Estimates for ideal, clean interfaces

* N-ended TaN (112̄1) (ε-TaN structure) with an Ir (001) overlayer: ML-predicted r²SCAN+rVV10 (remark: this method has passed no lab check, and failed one on pairs that react) reversible work per unit area to separate the interface into two free surfaces 4.13 J/m²
* hexagonal Ta₄AlC₃ (0001) on a cubic Nb (111) substrate: ML-predicted r²SCAN+rVV10 work per unit area to separate the interface into two free surfaces 4.12 J/m²
* hexagonal V₂AlC (0001) on a cubic TmIn₃ (110) substrate: ML-predicted r²SCAN+rVV10 work per unit area to separate the interface into two free surfaces 3.12 J/m²
* I4/mcm Nb5Ge3(110) on Imma BaPbO3(001): ML-predicted r²SCAN+rVV10 (remark: this method failed a lab check: work of separation) work per unit area to separate the interface into two free surfaces 4.62 J/m²
* tetragonal InGaSb₂ (100) [zincblende (110)] on a cubic Ar (111) substrate: ML-predicted r²SCAN+rVV10 work per unit area to separate the interface into two free surfaces 0.13 J/m²
* tetragonal Zr₂Ni (110) on a cubic TbHg (100) substrate: ML-predicted r²SCAN+rVV10 work per unit area to separate the interface into two free surfaces 3.12 J/m²
* orthorhombic SrCaSn (001) on a tetragonal Ba₂TiSi₂O₈ (100) substrate: ML-predicted r²SCAN+rVV10 work per unit area to separate the interface into two free surfaces 1.75 J/m²
* cubic Ta (111) on a monoclinic GaTe (201̄) substrate: ML-predicted r²SCAN+rVV10 (remark: this method failed a lab check: work of separation) work per unit area to separate the interface into two free surfaces 1.73 J/m²
* hexagonal Zn (0001) on a trigonal CaZn₂As₂ (0001) substrate: ML-predicted r²SCAN+rVV10 (remark: this method failed a lab check: work of separation) work per unit area to separate the interface into two free surfaces 0.87 J/m²
* orthorhombic Y₃Ge₄ (001) on a hexagonal GaN (0001)B substrate: ML-predicted r²SCAN+rVV10 (remark: this method failed a lab check: work of separation) work per unit area to separate the interface into two free surfaces 2.85 J/m²
* rhombohedral Ni₃S₂ (101̄1) on a tetragonal SnO (001) substrate: ML-predicted r²SCAN+rVV10 (remark: this method failed a lab check: work of separation) work per unit area to separate the interface into two free surfaces 0.58 J/m²
* rhombohedral RbSmS₂ (0001) on a monoclinic SrGa₄O₇ (110) substrate: ML-predicted r²SCAN+rVV10 work per unit area to separate the interface into two free surfaces 0.41 J/m²